Rough figures, taken from calculations and perturbed at random

## polar orthorhombic HfO2, nearest-neighbor pair of a hydrogen atom at an interstitial site and a vacant oxygen site
approximate HSE06 results
binding energy (positive if they attract) (v_O(0) + H_i(-1) → v_O–H_i(-1)): 1.14 eV

## Al2O3 (space group R-3c), mobile interstitial H in charge state +1, corundum
approximate r2SCAN results
migration barrier (in all three dimensions): 0.97 eV